Values estimated by a neural network (not first-principles results)

Compound; Space group; Theory; Result
LiFeAsPO7; Pnma, no. 62; ML-r²SCAN+rVV10, without spin-orbit coupling, averaged at 300 K, over all directions; average hole effective mass 4.1 mₑ
Rb2(NH3)2C2; C2/m; ML-r2SCAN meta-GGA; m_h* 5.5 mₑ
antimony sulfide (Sb2S3); P2_1/c, no. 14; ML-r²SCAN+rVV10, without spin-orbit coupling, averaged at 300 K, over all directions; average hole effective mass 1.09 mₑ
Cs3AlSb2; Ibam, no. 72; ML-r²SCAN+rVV10; m_h* 1.13 mₑ
Na2VCoO4; I-4, no. 82; ML-r²SCAN+U; m_h* 7.8 mₑ
calcium hypophosphite (Ca(H2PO2)2); C2/c, no. 15; ML-r²SCAN+rVV10; m_h* 4.0 mₑ
YMgLiP2; C2/c, no. 15; ML-r2SCAN meta-GGA; m_h* 0.50 mₑ
C10H10N4SiS; P-1, no. 2; ML-r²SCAN+rVV10; m_h* 8.1 mₑ
Lu3Nb2PO12; P-1, no. 2; ML-r2SCAN meta-GGA; m_h* 7.4 mₑ
francium astatide (FrAt); P-4m2, no. 115; ML-r²SCAN+rVV10; m_h* 2.11 mₑ
KReH2Cl8; P-1; ML-r²SCAN+rVV10; m_h* 6.1 mₑ
Pb2GdAl3O8; Cmme, no. 67; ML-r²SCAN+U; m_h* 2.51 mₑ
strontium tungstate (SrWO4); P2_1/c, no. 14; ML-r2SCAN meta-GGA; m_h* 6.4 mₑ
At(BeO3)2; P2_1/c, no. 14; ML-r2SCAN meta-GGA; m_h* 6.9 mₑ
BaCu3GaS4; Pbcn, no. 60; ML-r²SCAN+rVV10; m_h* 1.19 mₑ
Mn2VS3; P63/mcm; ML-r²SCAN+rVV10; m_h* 2.14 mₑ
Cs4Br3F; Cmmm; ML-r²SCAN+rVV10; m_h* 4.5 mₑ
Ca4BiIr3F20; C2/c, no. 15; ML-r2SCAN meta-GGA; m_h* 18.2 mₑ
LiMgCl3; R3c; ML-r²SCAN+rVV10; m_h* 3.02 mₑ
RbLaSnS4; P-1, no. 2; ML-r²SCAN+rVV10; m_h* 1.68 mₑ
Na3SiSe3; C2/m, no. 12; ML-r²SCAN+rVV10; m_h* 1.28 mₑ
CsRbRu2O8; P21; ML-r2SCAN meta-GGA; m_h* 34 mₑ
Be4HfN4; P2/c, no. 13; ML-r2SCAN meta-GGA; m_h* 0.95 mₑ
CdCoTeO6; Pca2_1, no. 29; ML-r²SCAN+U; m_h* 5.3 mₑ